ML estimates for possibly hypothetical materials:

Calculations on Fm-3m HfO2(111) on F-43m BAs(110) with ML-r2SCAN+rVV10 with HSE06 band edges yield a conduction band offset E_c(HfO₂) − E_c(BAs) of 0.19 eV.

Calculations on LaNi2Si9 (P6/mmm) with ML-DFT-r2SCAN yield a stiffness coefficient c44 of 43.9 GPa.